Estimates, from a fitted model

# ML-estimated energy gap [eV]; ML-estimated highest zone-center phonon frequency [cm⁻¹]; ML-estimated bulk modulus [GPa]; ML-estimated formation enthalpy per atom [eV/atom]
LiBiSeO = 1.03 507 61 -1.2
Zn₀.₆₄Hg₀.₃₆Se = 1.11 233 59 -0.61
NaBe₄As₃ = 1.36 569 54 -0.33
Lu₀.₃₇Tb₀.₆₃AsO₄ = 5.42 899 139 -2.7
YMo3OF19 = 4.60 891 14.9 -2.8
BaIn₂Se₀.₂₂O₃.₇₈ = 2.78 632 112 -2.2
Lu₀.₄Yb₀.₆VO₄ = 3.66 934 145 -3.1
EuLa2Se4 = 1.44 193 64 -2.3